- rhombohedral MoLaN₃ [R3c, rhombohedral]: ML-DFT-HSE06 clamped-ion dielectric permittivity ε(∞) 10.3